Estimated by a model fitted to DFT

crystal, method, remark, W_sep [J/m^2]
LiTl(111) (Pm-3m) on a WS2(0001) (P6_3/mmc) substrate, ML-r2SCAN+rVV10, this method failed a lab check: work of separation, 0.68
Co2FeGa(100) (Fm-3m) on a Cr3Si(100) (Pm-3n) substrate, ML-r2SCAN+rVV10, -, 4.8
Nb3Si(100) (P4_2/n) on a ZrSi2(010) (Cmcm) substrate, ML-r2SCAN+rVV10, -, 4.02
Fd-3m LaRh2(111) on Pm-3m YMg(111), ML-r2SCAN+rVV10, -, 3.33
ThNi2(10-10) (P6/mmm) on a Mo2GaC(0001) (P6_3/mmc) substrate, ML-r2SCAN+rVV10, -, 4.36
Yb(111) (Fm-3m) on a RuAl(110) (Pm-3m) substrate, ML-r2SCAN+rVV10, -, 2.77
TiTe2(0001) (P-3m1) on a Pt2Si3(0001) (P6_3/mmc) substrate, ML-r2SCAN+rVV10, -, 1.38
Imm2 Cu2GeTe3(101) on P-3m1 Sb2Te(0001), ML-r2SCAN+rVV10, -, 0.56
LaCu2(10-11) (P6/mmm) on an Au(100) (Fm-3m) substrate, ML-r2SCAN+rVV10, -, 2.7
TiN(100) (Fm-3m) on a PtAl(100) (P2_13) substrate, ML-r2SCAN+rVV10, -, 1.72
Pt(111) (Fm-3m) on a Pr2O2Se(01-11) (P-3m1) substrate, ML-r2SCAN+rVV10, this method failed a lab check: work of separation, 1.74
Ni(100) (Fm-3m) on a Ta2Se(001) (P4/nmm) substrate, ML-r2SCAN+rVV10, -, 1.7